Estimates for ideal, clean interfaces

Within ML-predicted r²SCAN+rVV10, Pnma Ni2Ge(100) on R-3m RbDyO2(10-14) (remark: this method failed a lab check: work of separation) is found to have a work of separation per unit area of 1.32 J/m2.
Within ML-predicted r²SCAN+rVV10, Cu(001) on NaTaO3(010) (orthorhombic perovskite structure) (remark: this method failed a lab check: a work of adhesion's change between two substrates) is found to have an interface separation energy of 0.66 J/m2.
Within ML-predicted r²SCAN+rVV10, orthorhombic barium hydride (001) on a tetragonal strontium peroxide (001) substrate is found to have a work of separation per unit area of 0.58 J/m2.
a Pt3Sn(111) coating on lead fluoride (110) was studied in ML-predicted r²SCAN+rVV10 (remark: this method failed a lab check: a work of adhesion's change between two substrates), where its interface separation energy equals 0.62 J/m2.
B2 ErMg(100) on a pyrite-type platinum diarsenide (100) substrate was studied in ML-predicted r²SCAN+rVV10 (remark: this method failed a lab check: work of separation), where its work of separation per unit area equals 3.19 J/m2.
P21/m MoTe2(001) on F-43m ScAuSn(110) was studied in ML-predicted r²SCAN+rVV10 (remark: this method failed a lab check: work of separation), where its work of separation per unit area equals 1.01 J/m2.
Within ML-predicted r²SCAN+rVV10, Fm-3m Cu(111) on P63/mcm Ti5Si3(0001) is found to have a work of separation per unit area of 3.15 J/m2.
Within ML-predicted r²SCAN+rVV10, orthorhombic antimony selenide (101) on a tetragonal lead chlorofluoride (001) substrate is found to have a work of separation per unit area of 0.22 J/m2.
hexagonal vanadium diboride (10-12) on a tetragonal magnesium silicon arsenide (001) substrate was studied in ML-predicted r²SCAN+rVV10 (remark: this method failed a lab check: work of separation), where its work of separation per unit area equals 2.94 J/m2.
Within ML-predicted r²SCAN+rVV10, P42/mnm TaO2(100) on Fm-3m Au(110) is found to have a work of separation per unit area of 0.84 J/m2.
a barium(110) coating on niobium disilicide (0001) was studied in ML-predicted r²SCAN+rVV10 (remark: this method has passed no lab check, and failed one on pairs that react), where its interface separation energy equals 1.91 J/m2.
Within ML-predicted r²SCAN+rVV10, cubic tin telluride (100) on a rhombohedral NaRhO2(10-14) substrate is found to have a work of separation per unit area of 1.04 J/m2.
Within ML-predicted r²SCAN+rVV10, cubic lanthanum dihydride (111) on a titanium disilicide (010) (Cmcm) substrate is found to have a work of separation per unit area of 2.38 J/m2.
a calcium(001) coating on barium sulfate (100) was studied in ML-predicted r²SCAN+rVV10 (remark: this method failed a lab check: a work of adhesion's change between two substrates), where its interface separation energy equals 0.97 J/m2.
γ′-Cu3Al(001) on a cementite-type Cr3C(011) substrate was studied in ML-predicted r²SCAN+rVV10, where its work of separation per unit area equals 4 J/m2.
Within ML-predicted r²SCAN+rVV10, D022 NbGa3(101) on a tetragonal dihafnium silicide (211) substrate is found to have a work of separation per unit area of 3.38 J/m2.